crystal & functional & remark & electron Schottky barrier [eV] \\
\hline
LuRh₂(100) contact to lanthanum oxyfluoride (001) & ML-r2SCAN+rVV10 with HSE06 band edges & this method failed a lab check & 2.85 \\
terbium monotelluride (100) contact to magnesium cyanamide (011̄2) & ML-r2SCAN+rVV10 with HSE06 band edges & this method failed a lab check; 4f levels left out & 1.35 \\
NbGa₃(001) contact to NaInSe₂(101̄4) & ML-r2SCAN+rVV10 with HSE06 band edges & this method failed a lab check & 0.02 \\
titanium ditelluride (0001) contact to gadolinium oxide (110) & ML-r2SCAN+rVV10 with HSE06 band edges & this method failed a lab check; 4f levels left out & 3.94 \\
holmium monosulfide (100) contact to lanthanum bromide (101̄0) & ML-r2SCAN+rVV10 with HSE06 band edges & this method failed a lab check; 4f levels left out & 0.58 \\
I4/mmm MoSi2(001) on P63mc BeO(11-20) & ML-r2SCAN+rVV10 with HSE06 band edges & this method failed a lab check & 4.73 \\
lanthanum monotelluride (100) contact to lutetium tantalate (111̄) & ML-r2SCAN+rVV10 with HSE06 band edges & this method failed a lab check & 0.57 \\
nickel(111) contact to KNdO₂(0001) (R3̄m) & ML-r2SCAN+rVV10 with HSE06 band edges & this method failed a lab check; 4f levels left out & 4.33 \\
P6/mmm YSi2(11-20) on Amm2 BaTiO3(100) & ML-r2SCAN+rVV10 with HSE06 band edges & this method failed a lab check & 0.25 \\
Ta₂Ni(110) contact to BaAl₂Te₄(100) & ML-r2SCAN+rVV10 with HSE06 band edges & this method failed a lab check & 0.53 \\
P63/mmc Mo2GaC(0001) on R3m InGaZnO4(11-20) & ML-r2SCAN+rVV10 with HSE06 band edges & this method failed a lab check & -0.08 \\
titanium digermanide (111) contact to Ba₂ZrS₄(001) & ML-r2SCAN+rVV10 with HSE06 band edges & this method failed a lab check & -0.41 \\
titanium nitride (100) contact to strontium sulfide (100), fit 2 & ML-r2SCAN+rVV10 with HSE06 band edges & this method failed a lab check & 0.67 \\
P-3m1 Zr5Te6(11-20) on I-4 ZnGa2Se4(001) & ML-r2SCAN+rVV10 with HSE06 band edges & this method failed a lab check & 0.90 \\
chromium monoboride (010) contact to Bi₂In₄S₉(100) & ML-r2SCAN+rVV10 with HSE06 band edges & this method failed a lab check & 0.30 \\
titanium trialuminide (001) contact to calcium fluoride (111) & ML-r2SCAN+rVV10 with HSE06 band edges & this method failed a lab check & 2.45 \\
NbRh₃(111) contact to magnesium fluoride (100) & ML-r2SCAN+rVV10 with HSE06 band edges & this method failed a lab check & 3.05 \\
aluminum(110) contact to Si₃Sn(112) (P4̄m2) [diamond structure (110)] & ML-r2SCAN+rVV10 with HSE06 band edges & this method failed a lab check & 0.35 \\
tin(110) contact to copper niobium selenide (110), fit 2 & ML-r2SCAN+rVV10 with HSE06 band edges & this method failed a lab check & 1.12 \\
gold(111) contact to Tm₂Zr₂O₇(110) (Fd3̄m) & ML-r2SCAN+rVV10 with HSE06 band edges & this method failed a lab check; 4f levels left out & 2.38 \\
YMg(100) contact to Sb₂TeSe₂(0001) & ML-r2SCAN+rVV10 with HSE06 band edges & this method failed a lab check & -0.02 \\
tetragonal molybdenum dioxide (100) contact to tellurium trioxide (123̄2) & ML-r2SCAN+rVV10 with HSE06 band edges & this method failed a lab check & -0.02 \\
Pm-3n W(111) on Pmn21 Cu2MgSiSe4(010) & ML-r2SCAN+rVV10 with HSE06 band edges & this method failed a lab check & 1.15 \\
ErMg(110) contact to aluminum nitride (101̄0), fit 2 & ML-r2SCAN+rVV10 with HSE06 band edges & this method failed a lab check; 4f levels left out & 2.40 \\